## WIr3 contact to InAlAs2(110)
ML-r2SCAN with HSE06 band edges results
remark: this method failed a lab check
ΦBn: 0.40 eV

## BeCo contact to InGaP2(110)
ML-r2SCAN with HSE06 band edges results
remark: this method failed a lab check
ΦBn: 0.72 eV

## ZrGe2 contact to β-Ga2O3(100)
ML-r2SCAN with HSE06 band edges results
remark: this method failed a lab check
ΦBn: 0.22 eV

## V3Pt contact to CdTe(001)
ML-r2SCAN with HSE06 band edges results
remark: this method failed a lab check
ΦBn: 0.55 eV

## WNi4 on AlGaSb2(001)
ML-r2SCAN with HSE06 band edges results
remark: this method failed a lab check
ΦBn: 0.56 eV

## TiFe2Ga contact to InAlAs2(110)
ML-r2SCAN with HSE06 band edges results
remark: this method failed a lab check
ΦBn: 0.36 eV

## ScRu contact to Si(100), with segregated In
ML-r2SCAN with HSE06 band edges results
remark: this method failed a lab check
ΦBn: 0.32 eV

## RhGe on GaN(10-10)
ML-r2SCAN with HSE06 band edges results
remark: this method failed a lab check
ΦBn: 1.09 eV

## CuS2 on O-terminated diamond(001)
ML-r2SCAN with HSE06 band edges results
remark: this method failed a lab check
ΦBn: 2.32 eV

## ScAg4 contact to Si(111), with segregated Ir
ML-r2SCAN with HSE06 band edges results
remark: this method failed a lab check
ΦBn: 0.38 eV

## ZrNi2Ga on GaN(10-10)
ML-r2SCAN with HSE06 band edges results
remark: this method failed a lab check
ΦBn: 0.87 eV

## Fe3Pt contact to GaN(0001)
ML-r2SCAN with HSE06 band edges results
remark: this method failed a lab check
ΦBn: 1.29 eV

## Rh2Sn on InAlAs2(001)
ML-r2SCAN with HSE06 band edges results
remark: this method failed a lab check
ΦBn: 0.63 eV

## TiAl3 on InGaP2(110)
ML-r2SCAN with HSE06 band edges results
remark: this method failed a lab check
ΦBn: 0.67 eV

## Os contact to β-Ga2O3(001)
ML-r2SCAN with HSE06 band edges results
remark: this method failed a lab check
ΦBn: 1.08 eV

## RhTe2 contact to Si(100), with segregated Sb
ML-r2SCAN with HSE06 band edges results
remark: this method failed a lab check
ΦBn: 0.41 eV

## ReSi contact to c-BN(001)
ML-r2SCAN with HSE06 band edges results
remark: this method failed a lab check
ΦBn: 3.11 eV

## NbIr contact to BAs(001)
ML-r2SCAN with HSE06 band edges results
remark: this method failed a lab check
ΦBn: 1.24 eV

## PtBi on 3C-SiC(110)
ML-r2SCAN with HSE06 band edges results
remark: this method failed a lab check
ΦBn: 0.75 eV

## VH2 contact to Si(110), with segregated W
ML-r2SCAN with HSE06 band edges results
remark: this method failed a lab check
ΦBn: 0.36 eV

## AuCu contact to GaAs(110)
ML-r2SCAN with HSE06 band edges results
remark: this method failed a lab check
ΦBn: 0.78 eV

## Ni2P contact to AlAs(110)
ML-r2SCAN with HSE06 band edges results
remark: this method failed a lab check
ΦBn: 0.92 eV

## YGa6 contact to 6H-SiC(0001)
ML-r2SCAN with HSE06 band edges results
remark: this method failed a lab check
ΦBn: 0.91 eV

## ZrAg contact to InGaAs2(110)
ML-r2SCAN with HSE06 band edges results
remark: this method failed a lab check
ΦBn: -0.13 eV